Estimates, from a fitted model

# ML-estimated thermal conductivity λ [W/(cm K)]; ML-estimated bulk modulus [GPa]
BeAl1.98Cr0.02O4 is 0.29 243
KLaGe2O6 is 0.022 75
TmSbO4 is 0.055 166
BaP3 is 0.020 40.2
KSc(WO4)2 is 0.029 51
HfLi2SeO6 is 0.033 119
Rb3Tm2Sn4Br13 is 0.0040 13.6
P0.9Sb0.1 is 0.055 32.2
CaNb4P12 is 0.049 137
Ca3LaNb3O12 [R-3] is 0.013 131
Gd2.96Fe5Pb0.04O12 is 0.044 157
Ca4.9La0.1P3O12F is 0.021 96
Cd2Cl13Cu3HK2 is 0.0080 19.0
Na2Mg2As3NO9 is 0.022 58
AsF3 is 0.013 9.1
SbCuGe2 is 0.24 70
LaMg3B3Sb3P3 is 0.040 62
CdGa2ZnSe5 is 0.022 46.0
DyAsS2O is 0.020 63
Al3Li5Nd2Te2O14 is 0.016 88
InGa2Se4Cl is 0.011 31.2
Cd0.2Mg0.8Te is 0.025 38.7
Sr2Be3PCl7 is 0.012 31.1
YbHO2 is 0.044 110
InP0.96Sb0.04 is 0.23 68
EuCu1.76As1.96Ga0.04 is 0.080 63
I2O7 is 0.056 28.2
Ni2Ge is 0.22 178
BaFPbBiS3 is 0.0071 38.2
CaSe3 is 0.013 36.0
Bi6SeO12 is 0.011 69
Bi0.24Sb1.76S3 is 0.009 31.0